# Learned estimates of DFT results (not calculations)

Calculations on orthorhombic Na₂CuVF₇ in Pna2₁ with ML-r²SCAN+U yield a hole density of states mass of 11.4 m_e.
Calculations on Li2InV(P2O7)2 in P1 with ML-r²SCAN+U yield a hole density of states mass of 11.3 m_e.
With ML-r²SCAN+rVV10, we obtain for triclinic Se₁₀H₇F₃N₂Te₂S in P-1 a hole density of states mass of 3.77 m_e.
Calculations on monoclinic Cs₃Ca₂USe₆ in C2/m with ML-r²SCAN+rVV10 yield a hole density of states mass of 18.2 m_e.
Calculations on C26H20FeN10O4Se2 in P-1 with ML-r²SCAN+rVV10 yield a hole density of states mass of 10.6 m_e.
Calculations on orthorhombic Cs₂Pa(PO₄)₂ in Imm2 with ML-r²SCAN+U yield a hole density of states mass of 16.7 m_e.
With ML-r²SCAN, we obtain for rhombohedral La₂Gd₃In₃O₉ in R-3m a hole density of states mass of 2.07 m_e.
Calculations on monoclinic AlCl₂F in C2/c with ML-r²SCAN yield a hole density of states mass of 4.6 m_e.
With ML-r²SCAN+rVV10, we obtain for monoclinic K₂NpSnS₄ in P2/m a hole density of states mass of 1.49 m_e.
With ML-r²SCAN+rVV10, we obtain for C5H5CoN4 in Pca21 a hole density of states mass of 12.1 m_e.
Calculations on Y2(SO3)3 in P-1 with ML-r²SCAN yield a hole density of states mass of 7.9 m_e.
Calculations on Ca9Y2O12 in C2/m with ML-r²SCAN yield a hole density of states mass of 4.0 m_e.
With ML-r²SCAN, we obtain for monoclinic ScIn₅GaAl₅O₁₈ in Cm a hole density of states mass of 6.6 m_e.
With ML-r²SCAN+U, we obtain for LaMnSeO6 in P-31c a hole density of states mass of 7.3 m_e.
With ML-r²SCAN, we obtain for AgS2O5 in Pbcn a hole density of states mass of 5.2 m_e.
Calculations on orthorhombic PO(AsO₄) in Pna2₁ with ML-r²SCAN yield a hole density of states mass of 8.4 m_e.